Estimated by a model fitted to DFT

Crystal & Symmetry & System & Theory & Result \\
\hline
α-quartz SiO2 & - & Al on Si's site next to Te on O's site & surrogate HSE06 & binding energy of the pair in charge state -1 0.33 eV \\
zinc-blende GaAs & - & Y on Ga's site next to a vacancy of Ga & ML-HSE06 & binding energy (positive if they attract) (Y_Ga(0) + v_Ga(-3) → Y_Ga–v_Ga(-3)) 0.32 eV \\
InGaZnO4 & P2/m & Ca on In's site next to interstitial O, an ordered alloy & ML-estimated HSE06 & binding energy of the 0 complex 0.97 eV \\
m-HfO2 & - & Ti substituting for Hf next to the Mn interstitial & ML-estimated HSE06 & pair binding energy at total charge -3 0.03 eV \\